Neither calculated nor measured, every value below is a machine-learned model's estimate of what the named method would find. Some random noise has been added.

The ML-r2SCAN value of the segregation energy (best interface site versus semiconductor bulk, negative values favour pile-up) for an interface between Pt and SiGe(110) containing the H_i defect (remark: an idealized interface) is -1.0 eV.
The predicted defect-pair binding energy for an extra Mo atom between lattice sites directly beside one P atom in place of a host Cd atom in CdTe (F-43m) (remark: all defects neutral), using ML-HSE06, is 3.1 eV.
The ML-r2SCAN+rVV10 value of the work of separation (relaxed separated slabs minus the joined interface, per unit area, with the impurity on its preferred side) for Au(111)/LiTaO3(10-10) (lithium niobate structure) with S at 12.1 atoms per nm² between film and substrate (remark: this method failed a lab check: a work of adhesion's change between two substrates) is 0.6 J/m2.
The predicted dopant segregation energy (best interface site relative to the semiconductor interior, negative if the interface is preferred) for the Mn interstitial sitting between the ZrVSi film and the Si(001) surface (remark: an idealized interface), using ML-r2SCAN, is -2.39 eV.
The entry for an extra Zr atom between lattice sites at the boundary between Ge(111) and a film of W (remark: an idealized interface) records the ML-r2SCAN energy of segregation (dopant at the optimal interface site minus dopant in the semiconductor) as about -3.5 eV.
The ML-HSE06 prediction for the pair binding strength (energy by which the neutral pair lies below its separate neutral constituents) of an extra Na atom between lattice sites and one Ag atom in place of a host Ge atom on neighbouring sites in SiGe, ordered as zinc blende (the real alloy is random) is 1.5 eV.
When a layer of Ir(111) on a substrate of In2O3(0001) (corundum structure) with an amount of Mn equivalent to 0.15 ML sandwiched between them (remark: not checked against measurements) is treated with ML-r2SCAN, the impurity-modified work of separation is 2.3 J/m².
When the W_i defect bound to the vacancy-dopant cluster ZnV in silicon is treated with ML-HSE06, the capture energy (drop in energy on adding one neutral interstitial to the neutral cluster) is 2.9 eV.
The ML-HSE06 result for the binding energy (neutral pair relative to its separate neutral parts, positive if bound) of As at a site normally held by Si immediately neighbouring one Cu atom in place of a host Ge atom in SiGe is about 1.45 eV.
For reference, the ML-r2SCAN+rVV10 separation energy per unit area (after relaxation, impurity kept on the side that minimizes the energy) for an interface holding 3.4 F atoms per square nanometre between W(110) and ζ-Fe2N-type V2C(111) (remark: this method has passed no lab check, and failed one on pairs that react) is 2.7 J/m2.
If ML-HSE06 is used for Zr on a host lattice site in the first coordination shell of F on the Si sublattice in silicon, the resulting pair binding energy (neutral charge states, negative if unbound) is 2.8 eV.
Turning to an interface holding 0.17 ML of O between Ru(0001) and rutile-type TiO2(110) (remark: not checked against measurements), the ML-r2SCAN relaxed work of adhesion amounts to 1.0 J/m2.
If ML-HSE06 is used for Se on the O sublattice with one Cl atom in place of a host O atom as its nearest neighbour in hafnon, HfSiO4, the resulting neutral-pair binding energy is about 0.0 eV.
In the case of a vacancy with three Al and one N on neighbouring lattice sites in Ge, the total binding energy (neutral cluster relative to all its separate neutral parts, positive if bound) from ML-HSE06 is 3.08 eV.
Estimated pairwise binding energy for the nearest-neighbour pair of the Na-on-Si substitution and an extra vanadium atom between lattice sites in SiGe (F-43m) (remark: all defects neutral) (ML-HSE06): 2.5 eV.
